Q: What does ML-DFT-r2SCAN give for monoclinic Cr2Li2O7 in P21/c?
A: The hole–LO-phonon Fröhlich coupling α_h is 6.0.

Task: estimate the ML-DFT-r2SCAN result for monoclinic In5Sb3S3 in Cm.
Answer: m*_h,∥c 0.70 m0